ML estimates for possibly hypothetical materials:

Calculations on Sc2In2FeS7 [Cmc21] with ML-r2SCAN and r2SCAN+rVV10 yield a static k value of 15. With ML-r2SCAN, we obtain for Cs2Ba2Mg11Sb2Cl34 [P-1] a Tr(κ_L)/3 of the isotopically pure material at 300 K (BTE, r2SCAN functional) of 0.6 W/m·K. Calculations on PbZr0.75Sn0.25O3/LaGa0.5Y0.5O3 grown on KTaO3(001) with an ML model of a dielectric-dependent hybrid with spin–orbit coupling (remark: this method failed a lab check) yield a band offset CBM(LaGa0.5Y0.5O3) − CBM(PbZr0.75Sn0.25O3) of 2.9 eV. Calculations on AlGaAs (Al content 25%)/GaAsP (P content 43.75%) grown on GaP(001) with ML-HSE06 with spin–orbit coupling (remark: this method failed a lab check) yield a band offset CBM(GaAs0.5625P0.4375) − CBM(Al0.25Ga0.75As) of 0.1 eV. Calculations on amorphous 46.1Al2O3-27.8Ta2O5-26.1SiO2 (mol%) with ML-HSE06 (remark: a learned potential made the glass) yield a predicted bandgap energy with band tails included of 5.0 eV. With ML-r2SCAN+D3, we obtain for amorphous Ga28Te41Se31 (remark: a learned potential made the glass) a predicted E_g excluding tail states of 1.2 eV. Calculations on In0.3125Al0.125Ga0.5625P0.6875Sb0.3125/In0.125Al0.25Ga0.625As grown on In0.125Al0.875As(001) with ML-HSE06 with spin–orbit coupling (remark: this method failed a lab check) yield a band offset CBM(In0.125Al0.25Ga0.625As) − CBM(In0.3125Al0.125Ga0.5625P0.6875Sb0.3125) of -0.3 eV. With ML-r2SCAN+rVV10, we obtain for the (100) surface of Ra3GeO [Pnma] an ionization potential (IP) of 1.7 eV.